Machine-learning estimates for possibly hypothetical materials (not simulated directly)

According to ML-r²SCAN, Sr2Zn(BO3)2 (#166) has a vibrational free energy at 1000 K of -194 meV/atom.